A fitted model's guesses for materials that may not exist

Formula	Method	Remark	Hole barrier from the first layer into the second [eV]
HgxMg1−xS (x = 0.1875)–Si1−xGex (x = 0.5) heterointerface, pseudomorphic on Ge(001)	ML-HSE06 + SOC	this method failed a lab check	-2.02